According to ML-HSE06, C4H6N6O (P4/mmm, no. 123) has an estimated band gap of 5.0 eV.
According to ML-HSEsol, CaZnH4 (Cmcm, no. 63) has an estimated band gap of 3.9 eV.
According to ML-HSE06, Sc2TlPt3Al4 (P-4m2, no. 115) has an estimated band gap of 0.0 eV.
At the ML-HSE06 level, NaP3O8 (P-3) shows an estimated band gap of 7.4 eV.
According to ML-HSE06, RbBaZn[B(OH)4]F4 (I-4) has an estimated band gap of 6.8 eV.
At the ML-HSE06 level, double perovskite Sr2CaUO6 shows an estimated band gap of 4.2 eV.
According to ML-HSE06, Si3As2Se3 (R-3m, no. 166) has an estimated band gap of 0.1 eV.
According to ML-HSE06, PbAl2O4 (Ama2) has an estimated band gap of 5.3 eV.